ordered Sr4Sb2Se0.5S0.5 (space group P-1, #2) / ML-HSE06 hybrid DFT / estimated bandgap 1.49 eV
MnHgSBr (space group P21/m, #11) / ML-HSE06 hybrid DFT / estimated bandgap 1.03 eV
Li2Fe3O5 (space group C2/m) / ML-HSE06 hybrid DFT / estimated bandgap 1.35 eV
Sr4Be2Ga6O3(BO3)8 (space group R32) / ML-PBE0 / estimated bandgap 6.72 eV
Y5PS4 (space group I4/m) / ML-HSE06 hybrid DFT / estimated bandgap 0.00 eV
C14H26CdGe2O14S2 (space group P-1, #2) / ML-HSE06 hybrid DFT / estimated bandgap 4.84 eV
sodium diselenide (space group P63/mmc, #194) / ML-HSE06 hybrid DFT / estimated bandgap 1.40 eV
Ca6Y2O9 (space group P-31m) / ML-HSE06 hybrid DFT / estimated bandgap 5.42 eV
Ca4Si2O7F2 (space group P21/c) / ML-HSE06 hybrid DFT / estimated bandgap 6.45 eV
MnTcBr6 (space group P-31m, #162) / ML-HSE06 hybrid DFT / estimated bandgap 2.29 eV
NiCuSn2 (space group P3m1) / ML-HSE06 hybrid DFT / estimated bandgap 0.00 eV
BaGd2MgO5 (space group Immm) / ML-HSE06 hybrid DFT / estimated bandgap 4.33 eV
Zr2FeSb2 (space group P63mc, #186) / ML-G0W0 with spin-orbit coupling / estimated bandgap 0.14 eV
LiTlSeO4 (space group P63) / ML-HSE06 hybrid DFT / estimated bandgap 5.37 eV
H31C33Br3O8 (space group C2) / ML-HSE06 hybrid DFT / estimated bandgap 3.91 eV
Ca2NiHg (space group Fm-3m, #225) / ML-HSE06 hybrid DFT / estimated bandgap 0.00 eV
NaYTe2 (space group R3m, #160) / ML-HSE06 hybrid DFT / estimated bandgap 1.73 eV
La2YMg45InCu3 (space group Cm) / ML-HSE06 hybrid DFT / estimated bandgap 0.00 eV
zinc orthoperiodate (space group P312, #149) / ML-HSE06 hybrid DFT / estimated bandgap 2.68 eV
K15Pa3TeO11 (space group Fmmm, #69) / ML-HSE06 hybrid DFT / estimated bandgap 0.00 eV
Sr8Ga8O19 (space group C2/m, #12) / ML-HSE06 hybrid DFT / estimated bandgap 3.41 eV
Zn2GaTe8Se2 (space group P21, #4) / ML-HSE06 hybrid DFT / estimated bandgap 0.33 eV
Mg2Tl3PuO6 (space group C2/m, #12) / ML-HSE06 hybrid DFT / estimated bandgap 1.67 eV
lithium selenide (space group Pnma, #62) / ML-HSE06 hybrid DFT / estimated bandgap 4.09 eV
Na2SnN2 (space group I-42d, #122) / ML-HSE06 hybrid DFT / estimated bandgap 1.85 eV
Rb4Pa3UO12 (space group Im-3m, #229) / ML-HSE06 hybrid DFT / estimated bandgap 3.86 eV
Li3Cd2PaSe6 (space group C2/m, #12) / ML-HSE06 hybrid DFT / estimated bandgap 2.27 eV
Au2GeN (space group R-3m, #166) / ML-HSE06 hybrid DFT / estimated bandgap 0.00 eV
Ti2RuO (space group P-6m2, #187) / ML-HSE06 hybrid DFT / estimated bandgap 0.00 eV
LiCaZrTaO6 (space group Pc, #7) / ML-HSE06 hybrid DFT / estimated bandgap 5.47 eV
Cs2CeCl8 (space group C2/m) / ML-HSE06 hybrid DFT / estimated bandgap 2.82 eV
LiBi2VO6 (space group R3, #146) / ML-DD-r2SCANH with spin-orbit coupling / estimated bandgap 3.17 eV